Machine-learning estimates, not calculations

crystal, system, functional, binding energy in the neutral charge state [eV]
"In0.5Ga0.5As, with In and Ga in alternate (001) planes (the real alloy is mostly random)", Al at an In site next to interstitial Cl, estimated HSE06, 0.3